Predictions of a model fitted to DFT for possibly hypothetical materials (not first-principles results)

ML-hybrid DFT (HSE06) run on Ca3Zn8TeSe2S11 [P-1], (100) surface, from the bulk band edges finished: ionisation energy = 5.7 eV
ML-DFT (r2SCAN) run on K3Li3Al2Sb4 [Ia-3] finished: E_f = -0.6 eV per atom
ML-DFT (r2SCAN) run on HfRu [Pm-3m] finished: electrical resistivity at 300 K = 4.6 micro-ohm cm
ML-DFT (r2SCAN) run on BaIn2O4 [P1], In and Ba on each other's sites, charge: 0 finished: total energy change on exchanging the positions of two nearby atoms = 1.8 eV
ML-hybrid DFT (HSE06) run on CuBSe2 [I-42d], S on Se's site (remark: further charges may be stable) finished: (0/−) acceptor level above the valence band = 2.0 eV
ML-r2SCAN+rVV10 run on Hf-B-Y-O-N glass (cation ratio Hf:B:Y = 63:31:6, N/(N+O) = 0.24) (remark: a learned potential made the glass) finished: energy of formation = -2.9 eV per atom
ML-r2SCAN+rVV10 run on InZn [Pm-3m, cubic] finished: compression modulus = 60 GPa
ML-DFT (r2SCAN) run on BaAu3Sb [P4/mmm, tetragonal] finished: plasma frequency = 4.3 eV